Formula	Functional	Remark	Tensile modulus [GPa]
a-B53Co44Si3	ML-r²SCAN	a learned potential made the glass; the modulus is about 15% above a fully relaxed glass's	228
a-Si78Mg22 (ρ = 2.289 g/cm³)	ML-r2SCAN+rVV10	a learned potential made the glass	97
a-SnO2-HfO2-ZnO (13 mol% HfO2 and 12 mol% ZnO, balance SnO2)	ML-r2SCAN+rVV10	a learned potential made the glass	129
amorphous Zn45In31As24 alloy	ML-r2SCAN+rVV10	a learned potential made the glass	52
a-H56C19N13Nb12 (ρ = 2.296 g/cm³)	ML-r2SCAN+rVV10	a learned potential made the glass	184
a-Se76Ge15As9	ML-r2SCAN+rVV10	a learned potential made the glass	13
a-Mg45Se39As16	ML-r2SCAN+rVV10	a learned potential made the glass	46
a-Lu2O3-La2O3-Al2O3 (29 mol% La2O3 and 15 mol% Al2O3, balance Lu2O3)	ML-r2SCAN+rVV10	a learned potential made the glass	103
amorphous Sn68In13Si11Ga8 oxide	ML-r2SCAN+rVV10	a learned potential made the glass	118
a-Ta2O5-Nb2O5-SiO2 (43.8 mol% Nb2O5 and 9.5 mol% SiO2, balance Ta2O5)	ML-r2SCAN+rVV10	a learned potential made the glass	75
amorphous Si46Ir34Ni20 oxide	ML-r2SCAN+rVV10	a learned potential made the glass	72
a-Hf0.51Si0.31Nb0.18O1.91N0.12	ML-r2SCAN+rVV10	a learned potential made the glass	108
a-Y2O3-In2O3 (36 mol% In2O3, balance Y2O3)	ML-r2SCAN+rVV10	a learned potential made the glass	109
a-ZrO2-Ta2O5-HfO2-Y2O3 (21.9 mol% Ta2O5, 21.2 mol% HfO2 and 10.6 mol% Y2O3, balance ZrO2)	ML-r2SCAN+rVV10	a learned potential made the glass	122
a-S53Si25Se22	ML-r2SCAN+rVV10	a learned potential made the glass	11
a-Ta2O5-MgO-TeO2 (32.3 mol% TeO2 and 29 mol% Ta2O5, balance MgO)	ML-r2SCAN+rVV10	a learned potential made the glass	82